Calculated results with some random noise added

We ran approximate HSE06 on Ga on In's site next to a vacancy of In in bixbyite In2O3 (Ia-3) (remark: Ga_In–v_In(+2) can rearrange into a lower defect; the host may rearrange around Ga_In–v_In(+2); the host may rearrange around Ga_In–v_In(+1)) and found that its (1+/2+) thermodynamic transition level above the valence band edge is 0.71 eV. We ran approximate HSE06 on Vac_Al-mediated Ca_Al diffusion in AlAs (F-43m) (zinc-blende, q=-4) (remark: The guest and the vacancy have formal charges of one sign, so they may repel, and be kept together only by the definition; In r2SCAN a form with the empty site further from the guest, or the host further rearranged, lies up to 0.1 eV below the lowest compact form; The r2SCAN search in 216 sites also met a path whose top is at only about 1.5 eV) and found that its migration energy (Em) for three-dimensional transport is 2.07 eV. When B_i migration in SnO (P4/nmm) (tetragonal, q=+1) is calculated with approximate r²SCAN (remark: r2SCAN's barrier changed by +0.57 eV from the smaller supercell to the larger, so it may not be converged in the cell's size), the migration barrier in the (0 0 1) plane is 1.4 eV. We ran approximate r²SCAN on Ag_i migration in Si (Fd-3m) (diamond-cubic, q=+1) and found that its migration energy (Em) for three-dimensional transport is 0.41 eV. We ran approximate HSE06 on Cl on O's site next to Ga on Al's site in α-Al2O3 (R-3c) and found that its binding energy of the complex for neutral defects (energy cost of separating the pair) is 1.7 eV. We ran approximate HSE06 on a nearest-neighbor Li_Zn–Vac_Zn pair in wurtzite ZnO (P6_3mc) (remark: Li_Zn–v_Zn(+1) can rearrange into a lower defect) and found that its (0/1+) thermodynamic transition level above the valence band edge is 0.54 eV. When a nearest-neighbor Al_Zr–Al_Zr pair in ordered Hf0.5Zr0.5O2 (Pc) (ordered alloy structure) is calculated with approximate HSE06 (remark: the host may rearrange around Al_Zr–Al_Zr(0)), the (2−/0) thermodynamic transition level above the valence band edge is 1.68 eV. We ran approximate HSE06 on the Vac_O defect in hexagonal La2O3 (P-3m1) and found that its (1+/2+) thermodynamic transition level above the valence band edge is 3.23 eV. When a nearest-neighbor Zn_Ga–Zr_Ga pair in monoclinic Ga2O3 is calculated with approximate HSE06, the (0/1+) thermodynamic transition level below the conduction band edge is 3.15 eV. We ran approximate HSE06 on a nearest-neighbor Ca_Zr–Ga_Zr pair in monoclinic ZrO2 (P2_1/c) (remark: the host may rearrange around Ca_Zr–Ga_Zr(+1); a lower state of Ca_Zr–Ga_Zr(+1) may be missing; the host may rearrange around Ca_Zr(0); the host may rearrange around Ga_Zr(+1)) and found that its binding energy of the complex for (Ca_Zr-Ga_Zr)¹⁺ from Ca_Zr⁰ + Ga_Zr¹⁺ (energy cost of separating the pair) is 1.48 eV. We ran approximate HSE06 on Vac_O-mediated S_O diffusion in BeO (P6_3mc) (wurtzite, q=0) (remark: At the highest saddle the closed shell isn't the lowest electronic state) and found that its migration barrier in the (0 0 1) plane is 5.66 eV. We ran approximate HSE06 on a nearest-neighbor B_C–B_C pair in 3C-SiC and found that its binding energy of the complex for (B_C-B_C)¹⁺ from B_C⁰ + B_C¹⁺ (energy cost of separating the pair) is 1.21 eV.